Surrogate-model predictions

According to estimated r²SCAN+rVV10, the Au(111)/Pt(110) interface has a work of separation of 2.94 J/m².

According to estimated r²SCAN+rVV10, the NbSb2(10-1)/hexagonal MoTe2(0001) interface (remark: this method failed a lab check: work of separation) has a work of separation of 0.35 J/m².

According to estimated r²SCAN+rVV10, the HfB12(111)/MnPS3(001) interface (remark: this method failed a lab check: work of separation) has a work of separation of 1.17 J/m².

According to estimated r²SCAN+rVV10, the BaAg2(011)/CoSn(0001) interface has a work of separation of 1.84 J/m².

According to estimated r²SCAN+rVV10, the Ta5Ge3(110)/CuSe2(010) interface has a work of separation of 3.29 J/m².

According to estimated r²SCAN+rVV10, the Hf3Al3C5(0001)/BaMoO3(111) interface has a work of separation of 2.94 J/m².

According to estimated r²SCAN+rVV10, the MoO3(100)/CdP2(100) interface has a work of separation of 0.7 J/m².

According to estimated r²SCAN+rVV10, the Mg(10-10)/Sr3P2O8(0001) interface (remark: this method failed a lab check: work of separation) has a work of separation of 0.41 J/m².

At the estimated r²SCAN+rVV10 level, the RbPrSe2(10-11)/MgGeAs2(110) interface shows a work of separation of 0.42 J/m².

According to estimated r²SCAN+rVV10, R-3c NaNO3(10-11) on Fd-3m MgAl2O4(111) has a work of separation of 1.18 J/m².

At the estimated r²SCAN+rVV10 level, the IrO2(101)/Mo2C(010) interface shows a work of separation of 4.2 J/m².

According to estimated r²SCAN+rVV10, the KTaO3(100)/AgIn5Se8(001) interface has a work of separation of 0.42 J/m².